ML-r2SCAN+rVV10 gives tetragonal As1 I5 Na2 in I4mm an electron effective mass of 0.51 m_e. ML-r2SCAN+rVV10 gives tetragonal As4 B4 Hg1 S1 in I-4 an electron effective mass of 0.33 m_e. ML-r2SCAN+rVV10 predicts that monoclinic O5 S1 Sr6 in C2/m has an electron effective mass of 0.51 m_e. ML-r2SCAN gives monoclinic Ba2 N2 O11 Ti6 in Cm an electron effective mass of 3.4 m_e. ML-r2SCAN+rVV10 gives orthorhombic Br2 Ca1 H6 N2 in Imma an electron effective mass of 0.40 m_e. ML-r2SCAN+U gives MnVSbWO8 in Cmmm an electron effective mass of 2.08 m_e. ML-HSE06 with spin-orbit coupling where it matters, over all directions gives Zr4Ga2O11 in C2/c an electron effective mass of 1.67 m_e. ML-r2SCAN+rVV10 predicts that C7H16NPSi in P21/m has an electron effective mass of 2.18 m_e. ML-HSE06 with spin-orbit coupling where it matters gives orthorhombic Na1 O6 Os1 Sr3 in Pnc2 an electron effective mass of 5.4 m_e. ML-r2SCAN+rVV10 predicts that triclinic Li2 S3 Se1 Sn1 Sr1 in P1 has an electron effective mass of 0.64 m_e. ML-HSE06 with spin-orbit coupling where it matters, over all directions gives PON in R32 an electron effective mass of 0.74 m_e. ML-r2SCAN, over all directions predicts that rhombohedral Bi2 Sn1 Te4 in R-3m has an electron effective mass of 0.192 m_e. ML-HSE06 with spin-orbit coupling where it matters gives AcLu7Zn4O16 in Imm2 an electron effective mass of 0.43 m_e. ML-r2SCAN+rVV10 gives rhombohedral Cr2 Cu3 S6 Sc1 in R-3m an electron effective mass of 1.45 m_e. ML-r2SCAN+rVV10 predicts that TaTeCl9 in P-1 has an electron effective mass of 3.7 m_e. ML-r2SCAN+rVV10 gives tetragonal Au1 Cs7 H3 Pd6 Te9 in P43212 an electron effective mass of 1.11 m_e.